According to ML-r²SCAN with hybrid band edges, an a-Hf0.5Sn0.5O1.71N0.19/GaN gate stack (remark: a learned potential made the glass; this method failed a lab check) has an electron barrier of 0.03 eV.

At the ML-r²SCAN with hybrid band edges level, an a-Sn0.8Ga0.2O1.1/GaN gate stack (remark: a learned potential made the glass; this method failed a lab check) shows an electron barrier of -0.50 eV.